Provenance: each value below was estimated by a machine-learned model emulating the named method, and none was calculated or measured. Some random noise has been added.

We report the surrogate HSE06 hybrid DFT binding energy (positive if they attract) (between neutral defects) for the S vacancy complexed with a N-on-S substitution in 2H-tungsten disulfide as 0.5 eV.
Note that the surrogate r2SCAN meta-GGA best-site segregation energy for an interstitial W atom at the interface of Si(111) with an overlayer of PdGe (remark: an idealized interface) is about -1.8 eV.
For the tungsten-bismuth pair (W_La–Bi_O) in rhombohedral AlLaO3 (R-3c), we find the surrogate HSE06 hybrid DFT pair binding energy (positive means attraction) for neutral pair from neutral constituents to be 3.9 eV.
Estimated pairing energy (energy released on pairing) for neutral pair from neutral constituents for the (S_C + Feᵢ) complex in 4H-SiC (surrogate HSE06 hybrid DFT): 1.2 eV.
